# Surrogate-model predictions (not calculations)

* LaAs (Fm-3m), (210) surface, from the bulk band edges: ML-r2SCAN+rVV10 ionization potential 3.79 eV